Surrogate-model predictions

the cubic BaNbO3(100)/cubic LuMg(100) interface was studied in estimated r2SCAN+rVV10, where its interface separation energy equals 2.58 J/m².
Sc(0001) on Zr-terminated orthorhombic perovskite-structured SrZrO3(101) was studied in estimated r2SCAN+rVV10 (remark: this method failed a lab check: a work of adhesion's change between two substrates), where its work of interfacial separation per unit area equals 1.95 J/m².
Within estimated r2SCAN+rVV10, F-43m CuBr(110) on P-42m AgIn5Se8(001) is found to have an interface separation energy of 0.21 J/m².
the cubic MgAu(110)/face-centered cubic Rh(110) interface was studied in estimated r2SCAN+rVV10, where its interface separation energy equals 3.36 J/m².
Within estimated r2SCAN+rVV10, the orthorhombic NiGe(101)/orthorhombic Ru5Si3(100) interface is found to have an interface separation energy of 3.91 J/m².
the layered hexagonal MgMoN2(10-12)/orthorhombic CuSbS2(001) interface was studied in estimated r2SCAN+rVV10, where its interface separation energy equals 0.88 J/m².
Within estimated r2SCAN+rVV10, the cubic Ni3Ge(110)/trigonal AgScSe2(10-10) interface (remark: this method failed a lab check: work of separation) is found to have an interface separation energy of 2.26 J/m².
Within estimated r2SCAN+rVV10, the CsCl-type TiRe(100)/cubic HfRu(100) interface is found to have an interface separation energy of 7.69 J/m².
Within estimated r2SCAN+rVV10, I4/mmm MoSi2(110) on R-3m Sb(0001) is found to have an interface separation energy of 1.71 J/m².
Within estimated r2SCAN+rVV10, the hexagonal YSi2(10-10)/monoclinic NdSe2(100) interface (remark: this method failed a lab check: work of separation) is found to have an interface separation energy of 0.63 J/m².
CoAl(110) on wolframite-structured ZnWO4(010) was studied in estimated r2SCAN+rVV10 (remark: this method failed a lab check: a work of adhesion's change between two substrates), where its work of interfacial separation per unit area equals 1.25 J/m².
Within estimated r2SCAN+rVV10, the face-centered cubic Pt(111)/hexagonal Ti(0001) interface is found to have an interface separation energy of 6.52 J/m².
Pnma TiSi(001) on Pmn21 Cu2MgSiS4(010) was studied in estimated r2SCAN+rVV10 (remark: this method failed a lab check: work of separation), where its interface separation energy equals 1.05 J/m².
Pm-3m ThTe(100) on P63mc MgTe(11-20) was studied in estimated r2SCAN+rVV10 (remark: this method failed a lab check: work of separation), where its interface separation energy equals 1.72 J/m².
P63/mmc AuSn(0001) on Pm-3m YPd3(111) was studied in estimated r2SCAN+rVV10, where its interface separation energy equals 2.48 J/m².
Within estimated r2SCAN+rVV10, P-3m1 BaMg2As2(10-11) on P63mc GaN(10-10) is found to have an interface separation energy of 0.97 J/m².